Surrogate-model predictions

Fm-3m Fe3Si(111) on Pm-3m TmTl(111) by surrogate r2SCAN+rVV10 => interfacial work of separation 2.82 J m⁻²
I4/mmm In(001) on a Fm-3m Pt(111) substrate by surrogate r2SCAN+rVV10 => interfacial work of separation 3.16 J m⁻²
R-3m SrCeN2(10-14) on a R-3m Sr3P2O8(01-12) substrate by surrogate r2SCAN+rVV10 => interfacial work of separation 1.09 J m⁻²
I4/mmm MoSi2(001) on a Pa-3 PdSb2(100) substrate by surrogate r2SCAN+rVV10 => interfacial work of separation 1.78 J m⁻²
P-6m2 WC(10-10) on P63mc ZnO(10-10) by surrogate r2SCAN+rVV10 (remark: this method failed a lab check: work of separation) => interfacial work of separation 1.55 J m⁻²
P4/mmm SrNb4O6(001) on a Fm-3m LaTe(100) substrate by surrogate r2SCAN+rVV10 => interfacial work of separation 1.01 J m⁻²
F-43m GaSb(100) on I4/mmm Rb2CaH4(001) by surrogate r2SCAN+rVV10 => interfacial work of separation 0.52 J m⁻²
F-43m AlAs(110) on a Pnma Sb2S3(100) substrate by surrogate r2SCAN+rVV10 => interfacial work of separation 0.45 J m⁻²